At the ML-HSE06 + spin-orbit coupling level, a Ge0.90625Sn0.09375/In0.25Al0.75As0.4375P0.5625 heterostructure, (001) orientation, at the in-plane lattice constant of Ge (remark: this method failed a lab check) shows a CBO (In0.25Al0.75As0.4375P0.5625 − Ge0.90625Sn0.09375) of 0.05 eV.
According to ML-r2SCAN, AuRu3Cd3Y6 (space group No. 12) has a G-modulus of 31.4 GPa.
According to ML-r2SCAN, GdBaO2F (space group No. 74) has a formation energy of -3.59 eV/atom.
According to ML-r2SCAN, the (101) surface of RuNi (space group P4/mmm) has an adsorption energy E_ads of O at the r2SCAN level of -0.41 eV.
According to ML-r²SCAN with HSE06's shift, P0.45Zr0.38Ge0.17Ox glass (remark: a learned potential made the glass; this method failed a lab check) has an estimated Tauc band gap of 5.74 eV.
At the ML-r²SCAN+rVV10 with HSE06 band edges level, the point defect Cl_Se in Cd2HgTe2Se (space group No. 36) (under the most favorable growth conditions for the defect) (remark: further charges may be stable) shows an energy of defect formation with the Fermi level at the gap centre of 0.39 eV.
At the ML-r2SCAN level, the Mg–Mo exchange defect in cubic MoMgSr2O6 (charge: 0) shows a swap energy ΔE_swap for two nearby atoms of 3.62 eV.
According to ML-r2SCAN, Nb2TaSi2 (space group No. 127) has a G-modulus of 125 GPa.
According to ML-r2SCAN, Pt4Tc (space group No. 87) has a compression modulus of 283 GPa.
According to ML-r2SCAN, CrAuSe2 (space group No. 9) has a formation energy of -0.52 eV/atom.
At the ML-PBEsol level, RhFe2GaCr2 (space group No. 160) shows a bulk resistivity at room temperature of 65 uOhm cm.
At the ML-r2SCAN level, In–Cu–Si glass (45 at.% In, 10 at.% Cu and 45 at.% Si) (remark: a learned potential made the glass) shows an ε(0) of 21.1.